formula & functional & remark & total dielectric constant (electronic + ionic) \\
\hline
amorphous La97Mo3 oxide & ML-DFT-r2SCAN & a learned potential made the glass & 26.6 \\